Machine-learning estimates, not calculations

Calculations on LiPd(101̄1)/BiGaO₃(001) with ML-predicted r²SCAN+rVV10 (remark: this method failed a lab check: work of separation) yield a work of separation of 1.45 J/m². Calculations on Ag(111)/anti-anatase-type Mo₂N(001) with ML-predicted r²SCAN+rVV10 (remark: this method has passed no lab check, and failed one on pairs that react) yield a work of separation of 2.26 J/m². Calculations on Nb₂AlC(101̄0)/NiB(010) with ML-predicted r²SCAN+rVV10 yield a work of separation of 2.74 J/m². Calculations on TiAl(101)/Zr-terminated orthorhombic perovskite-type SrZrO₃(010) with ML-predicted r²SCAN+rVV10 (remark: this method failed a lab check: a work of adhesion's change between two substrates) yield a work of separation of 1.56 J/m².